The numbers that follow are not calculations or measurements: all are machine-learned estimates of what the specified method would give. Some random noise has been added.

With exchange and correlation described by ML-predicted DFT-HSE06, the binding energy for neutral pair from neutral constituents (positive = bound) for a defect pair of a N interstitial and a Cu dopant on a Si site in zinc blende Si0.5Ge0.5 (an ordered alloy) is about 1.4 eV.
For Mo(110) on tetragonal zirconia-structured ZrO₂(001) with silicon at 1/2 monolayer coverage between them (remark: not checked against measurements), ML-predicted DFT-r2SCAN gives the relaxed work of adhesion as 0.8 J m⁻².
Using ML-predicted DFT-r2SCAN, we find that the separation energy per unit area (after relaxation, impurity kept on the side that minimizes the energy) for Na(110)/baddeleyite-structured ZrO₂(111) with nitrogen at a coverage of 0.50 ML between film and substrate (remark: not checked against measurements) is about 0.2 J m⁻².
We consider Cu(001)/α-cristobalite-structured SiO₂(101) with boron at an areal density of 13.5 nm^-2 between film and substrate (remark: this method failed a lab check: a work of adhesion's change between two substrates), for which the ML-predicted r2SCAN+rVV10 relaxed interfacial work of separation is 0.3 J m⁻².
ML-predicted DFT-r2SCAN puts the dopant segregation energy (positive if the dopant prefers the semiconductor interior to every interface site) for an extra hafnium atom between lattice sites at the boundary between Si(110) and a film of NiP₃ (remark: an idealized interface) at -3.18 eV.
According to ML-predicted DFT-HSE06, the neutral-interstitial binding energy for a vacant site bordered by three C in substitutional positions in germanium after capturing the F_i defect equals about 2.6 eV.
Going by ML-predicted DFT-HSE06, the binding energy (positive if they attract) (between neutral defects) for the Feᵢ–Mnᵢ pair in sinoite (disilicon dinitride oxide) should be 1.9 eV.
In the ML-predicted r2SCAN+rVV10 description of the interface between Cr(110) and baddeleyite-structured HfO₂(111) containing 10.3 nitrogen atoms per square nanometre (remark: this method failed a lab check: a work of adhesion's change between two substrates), the separation energy per unit area (after relaxation, impurity kept on the side that minimizes the energy) is 1.1 J m⁻².
The ML-predicted DFT-HSE06 value of the trap binding energy (last interstitial only, all species neutral, positive if trapped) for silicon-I containing a single carbon interstitial attached to a vacant site bordered by one B in substitutional positions is 5.62 eV.
Note that the ML-predicted DFT-r2SCAN dopant segregation energy for one manganese atom in an interstitial position sitting between the Tl film and the Ge(111) surface (remark: an idealized interface) is -1.0 eV.
If you need the segregation energy per dopant atom for an interface between Rh (fcc) and Ge(001) containing interstitial hafnium (remark: an idealized interface), ML-predicted DFT-r2SCAN gives about -3.9 eV.
For a substitutional Co impurity at the W site next to a Nb interstitial defect in 2H-WSe$_{2}$, we find the ML-predicted DFT-HSE06 association energy (isolated defects minus complex) for neutral defects to be about 4.42 eV.
At the ML-predicted DFT-HSE06 level, the binding energy Eb (neutral pair from neutral constituents, isolated defects minus complex) for a C dopant on a Ge site complexed with a Ga dopant on a Si site in zinc-blende Si₀.₅Ge₀.₅ (an ordered alloy) is 0.4 eV.
Based on ML-predicted DFT-HSE06, the binding energy for neutral defects (> 0 is attractive) for the complex formed by nitrogen at the silicon position and hydrogen at the silicon position in zincblende SiGe (F-43m, chemically ordered alloy) is estimated at about 1.20 eV.
Note that the ML-predicted DFT-r2SCAN relaxed separation energy per unit area for the Au(111)/zinc blende-structured SiC(110) junction incorporating 2.1e14 silicon atoms per square centimetre (remark: not checked against measurements) is 1.8 J m⁻².
